* InAs1−xPx (x = 0.9375)/Si0.6875Ge0.28125Sn0.03125 heterojunction, pseudomorphic on Si(110): ML-HSE06+SOC (remark: this method failed a lab check) VBO (InAs0.0625P0.9375 − Si0.6875Ge0.28125Sn0.03125) -0.07 eV
* In0.25Ga0.75As0.3125Sb0.6875/InxAl1−xSb (x = 0.125) heterojunction, pseudomorphic on Al0.625Ga0.375As(001): ML-HSE06+SOC (remark: this method failed a lab check) VBO (In0.25Ga0.75As0.3125Sb0.6875 − In0.125Al0.875Sb) 0.17 eV